Properties predicted by machine learning for known or invented materials (not calculations):

monoclinic BaYCl5 (#15) by ML-r²SCAN => E_f -2.77 eV/atom
CsLaZnS3 (P2) by ML-r²SCAN+rVV10 => E_f -1.77 eV/atom
YInTe3 (Cmc21) by ML-r²SCAN => E_f -1.04 eV/atom
orthorhombic BaCaMgSbAs (#36) by ML-HSE06+D3 => E_f -1.18 eV/atom